Approximate values from a learned model for possibly hypothetical materials (not calculations):

We ran ML-DFT (r2SCAN) on the (10-17) face of rhombohedral MgCa6O7 (R-3m, no. 166) (from the bulk band edges) and found that its ionisation energy is 4.34 eV. When the (001) face of triclinic Sr8Al10O41B12 (P-1, no. 2) (from the bulk band edges) is calculated with ML-DFT (r2SCAN), the ionisation energy is 5.70 eV. We ran ML-hybrid DFT (HSE06) on the (110) face of monoclinic CuSrP2O7 (P21/c, no. 14) (from the bulk band edges) and found that its ionisation energy is 7.55 eV. We ran ML-r2SCAN+rVV10 on the (111) face of orthorhombic UCuRbSe3 (Cmcm, no. 63) (from the bulk band edges) and found that its ionisation energy is 4.27 eV. When the (0001) face of trigonal PbLi2TeO6 (P312, no. 149) (from the bulk band edges) is calculated with ML-DFT (r2SCAN), the ionisation energy is 7.29 eV. We ran ML-DFT (r2SCAN) on the (100) face of orthorhombic silver aluminium selenide (Pna21, no. 33) (from the bulk band edges) and found that its ionisation energy is 6.10 eV. When the (132) surface of Si3S4 (I-4) (from the bulk band edges) is calculated with ML-hybrid DFT (HSE06), the ionisation energy is 6.20 eV. We ran ML-r2SCAN+rVV10 on the (100) surface of Ag2ZnSnSe2S2 (C2) (from the bulk band edges) and found that its ionisation energy is 5.26 eV. We ran ML-hybrid DFT (HSE06) on the (01-12) surface of CdAl3As3Se (R3m) (from the bulk band edges) and found that its ionisation energy is 5.86 eV. We ran ML-hybrid DFT (HSE06) on the (001) face of monoclinic SnAg2Se3 (P21/c, no. 14) (from the bulk band edges) and found that its ionisation energy is 5.79 eV. We ran ML-DFT (r2SCAN) on the (001) surface of Ca2Al2SiTe7 (P21) (from the bulk band edges) and found that its ionisation energy is 5.55 eV. When the (110) face of tetragonal Ca2Ba4P2O11 (I4/m, no. 87) (from the bulk band edges) is calculated with ML-DFT (r2SCAN), the ionisation energy is 3.89 eV.